Estimates for ideal, clean interfaces

* film of Rh(001) on LiF(001) (rock salt structure): ML-predicted r²SCAN+rVV10 (remark: this method failed a lab check: a work of adhesion's change between two substrates) work of separation 0.48 J/m^2